Compound & Method & Remark & ΔVth [V] \\
\hline
amorphous SiO2/HfO2 with a mixed-oxide dipole layer (75% Ta, 25% Ce) & ML-r²SCAN & a learned potential made the glass; this method failed a lab check; the HfO2 is largely crystalline & -0.384 \\
amorphous SiO2/HfO2 with an oxide layer of 50% Cs and 50% Nb & ML-r²SCAN & a learned potential made the glass; this method failed a lab check; the HfO2 is largely crystalline & -1.214 \\
amorphous SiO2/HfO2 with a mixed-oxide dipole layer (75% Ce, 25% Sn) & ML-r²SCAN & a learned potential made the glass; this method failed a lab check; the HfO2 is largely crystalline & -0.416 \\
amorphous SiO2/HfO2 with a mixed-oxide dipole layer (75% Ac, 25% In) & ML-r²SCAN & a learned potential made the glass; this method failed a lab check; the HfO2 is largely crystalline & -0.548 \\
a-SiO2/PO_x/a-HfO2 (3.6×10¹⁴ P atoms/cm² in the interlayer) & ML-r²SCAN & a learned potential made the glass; this method failed a lab check; the HfO2 is largely crystalline & -0.478 \\
amorphous SiO2/HfO2 with a mixed-oxide dipole layer (75% Ga, 25% Tl) & ML-r²SCAN & a learned potential made the glass; this method failed a lab check; the HfO2 is largely crystalline & -0.350 \\
amorphous SiO2/HfO2 with a mixed-oxide dipole layer (75% B, 25% Al) & ML-r²SCAN & a learned potential made the glass; this method failed a lab check; the HfO2 is largely crystalline & -0.107 \\
amorphous SiO2/HfO2 with a mixed-oxide dipole layer (75% B, 25% Ca) & ML-r²SCAN & a learned potential made the glass; this method failed a lab check; the HfO2 is largely crystalline & -0.463 \\
amorphous SiO2/HfO2 with an oxide layer of 50% Ac and 50% Ti & ML-r²SCAN & a learned potential made the glass; this method failed a lab check; the HfO2 is largely crystalline & -0.376 \\
amorphous SiO2/HfO2 with an oxide layer of 50% Ac and 50% P & ML-r²SCAN & a learned potential made the glass; this method failed a lab check; the HfO2 is largely crystalline & -0.501 \\
amorphous SiO2/HfO2 with a mixed-oxide dipole layer (75% Ga, 25% Gd) & ML-r²SCAN & a learned potential made the glass; this method failed a lab check; the HfO2 is largely crystalline & -0.056 \\
amorphous SiO2/HfO2 with an oxide layer of 75% Pm and 25% V & ML-r²SCAN & a learned potential made the glass; this method failed a lab check; the HfO2 is largely crystalline & -0.419 \\
amorphous SiO2/HfO2 with a mixed-oxide dipole layer (50% Sr, 50% Sn) & ML-r²SCAN & a learned potential made the glass; this method failed a lab check; the HfO2 is largely crystalline & -0.636 \\
amorphous SiO2/HfO2 with a mixed-oxide dipole layer (50% La, 50% P) & ML-r²SCAN & a learned potential made the glass; this method failed a lab check; the HfO2 is largely crystalline & -0.490 \\
amorphous SiO2/HfO2 with a mixed-oxide dipole layer (50% Ge, 50% Na) & ML-r²SCAN & a learned potential made the glass; this method failed a lab check; the HfO2 is largely crystalline & -0.867 \\
amorphous SiO2/HfO2 with a mixed-oxide dipole layer (50% Nb, 50% Sr) & ML-r²SCAN & a learned potential made the glass; this method failed a lab check; the HfO2 is largely crystalline & -0.678 \\
amorphous SiO2/HfO2 with a mixed-oxide dipole layer (75% Ti, 25% Nb) & ML-r²SCAN & a learned potential made the glass; this method failed a lab check; the HfO2 is largely crystalline & -0.121 \\
amorphous SiO2/HfO2 with a mixed-oxide dipole layer (50% Bi, 50% Yb) & ML-r²SCAN & a learned potential made the glass; this method failed a lab check; the HfO2 is largely crystalline & -0.540 \\
amorphous SiO2/HfO2 with a mixed-oxide dipole layer (50% Tb, 50% W) & ML-r²SCAN & a learned potential made the glass; this method failed a lab check; the HfO2 is largely crystalline & -0.229 \\
amorphous SiO2/HfO2 with an oxide layer of 75% Tl and 25% Ca & ML-r²SCAN & a learned potential made the glass; this method failed a lab check; the HfO2 is largely crystalline & -1.110 \\
amorphous SiO2/HfO2 with a mixed-oxide dipole layer (50% La, 50% Zr) & ML-r²SCAN & a learned potential made the glass; this method failed a lab check; the HfO2 is largely crystalline & -0.400 \\
amorphous SiO2/HfO2 with a mixed-oxide dipole layer (75% Sc, 25% P) & ML-r²SCAN & a learned potential made the glass; this method failed a lab check; the HfO2 is largely crystalline & -0.200 \\
amorphous SiO2/HfO2 with a mixed-oxide dipole layer (75% Eu, 25% Mo) & ML-r²SCAN & a learned potential made the glass; this method failed a lab check; the HfO2 is largely crystalline & -0.334 \\
amorphous SiO2/HfO2 with an oxide layer of 50% B and 50% Na & ML-r²SCAN & a learned potential made the glass; this method failed a lab check; the HfO2 is largely crystalline & -1.098 \\
amorphous SiO2/HfO2 with a mixed-oxide dipole layer (50% Ce, 50% Th) & ML-r²SCAN & a learned potential made the glass; this method failed a lab check; the HfO2 is largely crystalline & -0.456 \\
amorphous SiO2/HfO2 with an oxide layer of 75% Tl and 25% La & ML-r²SCAN & a learned potential made the glass; this method failed a lab check; the HfO2 is largely crystalline & -1.061 \\
amorphous SiO2/HfO2 with a mixed-oxide dipole layer (50% La, 50% Rb) & ML-r²SCAN & a learned potential made the glass; this method failed a lab check; the HfO2 is largely crystalline & -1.364 \\
amorphous SiO2/HfO2 with a mixed-oxide dipole layer (50% Al, 50% Ga) & ML-r²SCAN & a learned potential made the glass; this method failed a lab check; the HfO2 is largely crystalline & 0.166 \\
amorphous SiO2/HfO2 with a mixed-oxide dipole layer (75% Lu, 25% Po) & ML-r²SCAN & a learned potential made the glass; this method failed a lab check; the HfO2 is largely crystalline & -0.614 \\
amorphous SiO2/HfO2 with a mixed-oxide dipole layer (50% Sm, 50% V) & ML-r²SCAN & a learned potential made the glass; this method failed a lab check; the HfO2 is largely crystalline & -0.288 \\
amorphous SiO2/HfO2 with a mixed-oxide dipole layer (50% Lu, 50% Ti) & ML-r²SCAN & a learned potential made the glass; this method failed a lab check; the HfO2 is largely crystalline & -0.091 \\
amorphous SiO2/HfO2 with a mixed-oxide dipole layer (75% Sn, 25% Sm) & ML-r²SCAN & a learned potential made the glass; this method failed a lab check; the HfO2 is largely crystalline & -0.137 \\